Output of a DFT surrogate for known or invented materials.

CsLuO₁₂P₄ (P2₁/c, monoclinic); ML-r2SCAN shifted to the HSE06 gap; refractive index at 589 nm: 1.61
BrCaPSr (R3m, rhombohedral); ML-r2SCAN+rVV10 shifted to the HSE06 gap; refractive index at 589 nm: 2.54
CdBeSe2 (P-4m2); ML-r2SCAN shifted to the HSE06 gap; refractive index at 589 nm: 2.60
LaMoO₈W₂ (P2/c, monoclinic); ML-r2SCAN+U shifted to the HSE06 gap; refractive index at 589 nm: 2.46
ErO₉Ta₃ (P2₁/m, monoclinic); ML-r2SCAN shifted to the HSE06 gap; refractive index at 589 nm: 2.17
RbNaSiF6 (P312); ML-r2SCAN shifted to the HSE06 gap; refractive index at 589 nm: 1.323
Ba4O3F2 (C2/m); ML-r2SCAN shifted to the HSE06 gap; refractive index at 589 nm: 1.80
O₃₅Si₂Sr₃Ti₄W₇ (P2₁/c, monoclinic); ML-r2SCAN+U shifted to the HSE06 gap; refractive index at 589 nm: 2.02